ML estimates for possibly hypothetical materials.

a Ta2B contact on 6H-SiC (000-1) was studied in ML-DFT (r2SCAN), where its interface energy equals 2.5 J/m².